Estimates from a network trained on simulations for possibly hypothetical materials.

crystal  theory  remark  predicted Tauc gap [eV]
amorphous Te54As23Ge23  ML-r2SCAN with HSE06's shift  a learned potential made the glass; this method failed a lab check  0.63
amorphous SiO2-In2O3-WO3 (molar ratio 77.3:13.6:9.1)  ML-r2SCAN with HSE06's shift  a learned potential made the glass; this method failed a lab check  4.61
amorphous P0.76La0.15B0.09O2N0.17  ML-r2SCAN with HSE06's shift  a learned potential made the glass; this method failed a lab check  6.43
amorphous As37Ge23Ga20Se20  ML-r2SCAN with HSE06's shift  a learned potential made the glass; this method failed a lab check  0.80
amorphous SiO2-CaO-PbO-TeO2 (molar ratio 35:35:21:9)  ML-r2SCAN with HSE06's shift  a learned potential made the glass; this method failed a lab check  4.01
amorphous SiO2-doped B2O3 (18.2 mol% SiO2)  ML-r2SCAN with HSE06's shift  a learned potential made the glass; this method failed a lab check  8.05
amorphous Si43Ta35Al22 oxynitride with 5% N  ML-r2SCAN with HSE06's shift  a learned potential made the glass; this method failed a lab check  4.72
amorphous HfO2-Ta2O5-ZnO (molar ratio 55.6:18.3:26)  ML-r2SCAN with HSE06's shift  a learned potential made the glass; this method failed a lab check  4.90
amorphous SiO2-In2O3 (molar ratio 83:17)  ML-r2SCAN with HSE06's shift  a learned potential made the glass; this method failed a lab check  4.29
amorphous BaO/TiO2-doped Ta2O5 (17.5 mol% BaO and 7 mol% TiO2)  ML-r2SCAN with HSE06's shift  a learned potential made the glass; this method failed a lab check  4.62
amorphous Ta2O5-Nb2O5-La2O3 (molar ratio 53:34:13)  ML-r2SCAN with HSE06's shift  a learned potential made the glass; this method failed a lab check  4.43
amorphous Sr65Si30Zr5 oxide  ML-r2SCAN with HSE06's shift  a learned potential made the glass; this method failed a lab check  5.21
amorphous Ga50S28W22 oxide  ML-r2SCAN with HSE06's shift  a learned potential made the glass; this method failed a lab check  4.54
amorphous S47Sb25Ge15Te13  ML-r2SCAN with HSE06's shift  a learned potential made the glass; this method failed a lab check  1.37
amorphous Zr57Zn31Si12 oxide  ML-r2SCAN with HSE06's shift  a learned potential made the glass; this method failed a lab check  5.09
amorphous Nb2O5-Al2O3-HfO2 (molar ratio 42.3:37.8:19.8)  ML-r2SCAN with HSE06's shift  a learned potential made the glass; this method failed a lab check  4.35
amorphous B2O3-doped Sc2O3 (10 mol% B2O3)  ML-r2SCAN with HSE06's shift  a learned potential made the glass; this method failed a lab check  5.43
amorphous Se52Na48  ML-r2SCAN with HSE06's shift  a learned potential made the glass; this method failed a lab check  2.01
amorphous Zr46Ge42Ti12 oxide  ML-r2SCAN with HSE06's shift  a learned potential made the glass; this method failed a lab check  4.67
amorphous Si0.63Hf0.3Y0.07O1.38N0.39  ML-r2SCAN with HSE06's shift  a learned potential made the glass; this method failed a lab check  4.71
amorphous S39Sb31Se30  ML-r2SCAN with HSE06's shift  a learned potential made the glass; this method failed a lab check  1.43
amorphous Sb53Y18Se29  ML-r2SCAN with HSE06's shift  a learned potential made the glass; this method failed a lab check  0.77
amorphous Te49Se22As19Y10  ML-r2SCAN with HSE06's shift  a learned potential made the glass; this method failed a lab check  0.91
amorphous Si82Co11Al7 oxynitride with 18% N  ML-r2SCAN with HSE06's shift  a learned potential made the glass; this method failed a lab check  4.77